Neural-network predictions (not simulated directly).

ML-HSE06 gives Sn2TiO4 (space group Pnma) a high-frequency relative permittivity of 5.10.
ML-r2SCAN+U and HSE06 predicts that Ni2CoO3 (space group P63/mmc) has a high-frequency relative permittivity of 5.16.
ML-r2SCAN gives K2NaSn2Br7 (space group R3c) a high-frequency relative permittivity of 4.01.
ML-HSE06 gives MgCoMnO4 (space group P2/m) a high-frequency relative permittivity of 4.72.